CsYW2O8 (P-3m1), vacancy on the O sublattice (V_O) by ML-HSE (remark: further charges may be stable) -> (+1/0) level relative to the valence band maximum 3.76 eV